Approximate values: calculated results with some random noise added.

If you need the pair binding energy (isolated defects minus complex) for (H<sub>i</sub>-O<sub>i</sub>)<sup>+</sup> from H<sub>i</sub><sup>+</sup> + O<sub>i</sub><sup>0</sup> for interstitial H next to interstitial O in hexagonal La2O3 (P-3m1), approximate PBE0 gives about 0.29 eV.
For the C<sub>O</sub>–Zr<sub>Si</sub> complex in α-quartz silicon dioxide (remark: C_O–Zr_Si(+2) may not be converged), approximate r2SCAN gives the pair binding energy (isolated defects minus complex) for (C<sub>O</sub>-Zr<sub>Si</sub>)<sup>2+</sup> from C<sub>O</sub><sup>2+</sup> + Zr<sub>Si</sub><sup>0</sup> as about 0.79 eV.
Note on B on Si's site next to Cl on C's site in 4H-SiC (P63mc): pair binding energy (isolated defects minus complex) for (B<sub>Si</sub>-Cl<sub>C</sub>)<sup>-</sup> from B<sub>Si</sub><sup>-</sup> + Cl<sub>C</sub><sup>0</sup> with approximate r2SCAN is about 1.63 eV.
The table lists the approximate PBE0 pair binding energy (isolated defects minus complex) for (Sr<sub>Hf</sub>-W<sub>Hf</sub>)<sup>2+</sup> from Sr<sub>Hf</sub><sup>0</sup> + W<sub>Hf</sub><sup>2+</sup> for the Sr<sub>Hf</sub>–W<sub>Hf</sub> complex in m-hafnium dioxide (remark: the host may rearrange around Sr_Hf–W_Hf(+2); the host may rearrange around Sr_Hf(0)) as 0.2 eV.
Entry for the Zr<sub>Y</sub>–H<sub>i</sub> complex in cubic yttrium(III) oxide (Ia-3): approximate HSE06 pair binding energy (isolated defects minus complex) for E<sub>F</sub> at midgap = about -0.39 eV.
What does approximate HSE06 give for the pair binding energy (isolated defects minus complex) for (Ba<sub>Hf</sub>-Ca<sub>Hf</sub>)<sup>4-</sup> from Ba<sub>Hf</sub><sup>2-</sup> + Ca<sub>Hf</sub><sup>2-</sup> of the Ba<sub>Hf</sub>–Ca<sub>Hf</sub> complex in monoclinic hafnium dioxide (P2<sub>1</sub>/c)? -0.63 eV.
At the approximate r2SCAN level, the pair binding energy (isolated defects minus complex) for (Mg<sub>Si</sub>-P<sub>C</sub>)<sup>0</sup> from Mg<sub>Si</sub><sup>-</sup> + P<sub>C</sub><sup>+</sup> for the Mg<sub>Si</sub>–P<sub>C</sub> complex in 4H-silicon carbide is about 0.4 eV.
Density functional theory with approximate r2SCAN puts the pair binding energy (isolated defects minus complex) for (Ga<sub>Zn</sub>-O<sub>i</sub>)<sup>-</sup> from Ga<sub>Zn</sub><sup>+</sup> + O<sub>i</sub><sup>2-</sup> for Ga on Zn's site next to interstitial O in InGaZnO4 (P2/m, an ordered alloy) at about 1.46 eV.
